ML-r2SCAN+rVV10 gives MnCd2Ru6Br18 in P23 an energy difference from the first conduction band to the next with the same spin of 0.0 eV.
ML-r2SCAN+U predicts that Hf5Th10NiO32 in Cc has an energy difference from the first conduction band to the next with the same spin of 0.5 eV.
ML-r2SCAN+rVV10 gives Cs2Pd3NpSe6 in Fmmm an energy difference from the first conduction band to the next with the same spin of 0.1 eV.
ML-r2SCAN+U+rVV10 gives Eu2MnI6 in P-31m an energy difference from the first conduction band to the next with the same spin of 0.1 eV.
ML-r²SCAN predicts that NpOBr in P4/nmm has an energy difference from the first conduction band to the next with the same spin of 0.0 eV.
ML-r2SCAN+rVV10 predicts that Cs3Eu2I2H5 in I4/mmm has an energy difference from the first conduction band to the next with the same spin of 0.2 eV.
ML-r2SCAN+rVV10 gives NaUO6 in R-3 an energy difference from the first conduction band to the next with the same spin of 0.0 eV.
ML-r²SCAN gives Li3AcV2Se6 in P-1 an energy difference from the first conduction band to the next with the same spin of 0.1 eV.
ML-r²SCAN gives Na4Zn6GeIr2O15 in C2/m an energy difference from the first conduction band to the next with the same spin of 0.0 eV.
ML-r2SCAN+U+rVV10 predicts that NaFe2I6 in C2 has an energy difference from the first conduction band to the next with the same spin of 0.0 eV.
ML-r2SCAN+U+rVV10 predicts that Mn3SiO8 in R-3m has an energy difference from the first conduction band to the next with the same spin of 0.1 eV.
ML-r2SCAN+rVV10 gives C10H10Cl6CoLi2 in P-1 an energy difference from the first conduction band to the next with the same spin of 0.4 eV.
ML-r2SCAN+U predicts that Ca5V3O(PO4)6 in C2/c has an energy difference from the first conduction band to the next with the same spin of 0.0 eV.
ML-r²SCAN gives Cr4SnS8 in F-43m an energy difference from the first conduction band to the next with the same spin of 1.0 eV.
ML-r²SCAN predicts that Sr2Y2CuPdO8 in R3m has an energy difference from the first conduction band to the next with the same spin of 0.1 eV.
ML-r2SCAN+rVV10 predicts that Ca3UBr8 in R-3m has an energy difference from the first conduction band to the next with the same spin of 0.2 eV.
ML-r2SCAN+U gives Y3Mn2Mo2O12 in R-3 an energy difference from the first conduction band to the next with the same spin of 0.1 eV.
ML-r2SCAN+U gives ZnCa2VO6 in P1 an energy difference from the first conduction band to the next with the same spin of 1.7 eV.
ML-r2SCAN+rVV10 gives Na3LaNp2S6 in C2/m an energy difference from the first conduction band to the next with the same spin of 0.2 eV.
ML-r2SCAN+U predicts that Cu4Te3Pt3O16 in Cc has an energy difference from the first conduction band to the next with the same spin of 0.0 eV.
ML-r²SCAN gives Ca2BiNpO6 in Fm-3m an energy difference from the first conduction band to the next with the same spin of 0.0 eV.
ML-r2SCAN+U predicts that U2O(AsO4)2 in Cmce has an energy difference from the first conduction band to the next with the same spin of 0.0 eV.
ML-r2SCAN+U predicts that LiCu2Mn3O8 in R3 has an energy difference from the first conduction band to the next with the same spin of 0.2 eV.
ML-r²SCAN gives CsCr4Sb3OsSe6O12 in P312 an energy difference from the first conduction band to the next with the same spin of 0.1 eV.